# Values estimated by a neural network for real and hypothetical materials (not calculations)

Q: What does ML-r2SCAN+rVV10 with HSE06 band edges give for a W (110) (Pm-3n)/Ga₃PO₇ (11-20) (R3m) stack, fit 2 (remark: this method failed a lab check)?
A: The electron barrier is 1.3 eV.

Task: estimate the ML-PBEsol result for Al₂FeNb₂ (P4/mbm).
Answer: resistivity at 300 K 73 μΩ cm

Q: What does ML-r2SCAN+rVV10 give for amorphous Si₀.₈₇Ge₀.₀₈La₀.₀₅O₀.₅₉N₀.₉₂₃ (remark: a learned potential made the glass)?
A: The formation energy is -1.7 eV/atom.

Task: estimate the ML-r2SCAN+rVV10 result for amorphous (SnO₂)₀.₆₆₇(Al₂O₃)₀.₁₈₇(In₂O₃)₀.₁₄₇ (remark: a learned potential made the glass).
Answer: formation energy -2.1 eV/atom

Q: What does ML-r2SCAN give for Sr₃RaO₄ (Pm-3m) (for T = 300 K)?
A: The isotopically pure lattice thermal conductivity is 3.2 W/(m K).

Q: What does ML-r2SCAN give for amorphous (HfO₂)₀.₈₀₂(TiO₂)₀.₁₅₆(Al₂O₃)₀.₀₄₂ (remark: a learned potential made the glass)?
A: The static dielectric constant is 20.

Task: estimate the ML-r2SCAN+rVV10 result for the Cu (111)/ML MoSe₂ contact.
Answer: unrelaxed work of separation 0.9 J/m²

Q: What does ML-HSE06 give for the K₂Ga₂O₇B₂(010) surface (P2₁/c) (from the bulk band edges)?
A: The ionization potential is 7.4 eV.

Q: What does ML-r2SCAN+rVV10 give for Pd₂Si (11-21) (P-62m) on AgCoO₂ (0001) (P6₃/mmc) (remark: this method failed a lab check)?
A: The work of separation is 2.3 J/m².

Task: estimate the ML-r2SCAN+U and HSE06 result for Sn₃Co₄CsF₂₁ (R-3).
Answer: static permittivity 5.8

Task: estimate the ML-HSE06+SOC result for the In₀.₁₂₅Al₀.₀₆₂₅Ga₀.₈₁₂₅As/In₀.₆₈₇₅Al₀.₃₁₂₅As₀.₄₃₇₅P₀.₅₆₂₅ interface on a (001) InP substrate (remark: this method failed a lab check).
Answer: hole barrier from the first layer into the second 0.5 eV

Task: estimate the ML-r2SCAN with HSE06 band edges result for fluorine on the oxygen site in X1 phase Y₂SiO₅ (at the chemical potential limit most favorable to the defect) (remark: further charges may be stable).
Answer: formation energy with Fermi level in mid gap -0.2 eV